## Ge/Si0.09375Ge0.875Sn0.03125 on InP(001)
ML-HSE06 with spin–orbit coupling results
remark: this method failed a lab check
Ev(Ge) - Ev(Si0.09375Ge0.875Sn0.03125): 0.05 eV

## InAs0.6875P0.3125/In0.75Ga0.25As on In0.625Al0.375As(001)
ML-HSE06 with spin–orbit coupling results
remark: this method failed a lab check
Ev(InAs0.6875P0.3125) - Ev(In0.75Ga0.25As): -0.07 eV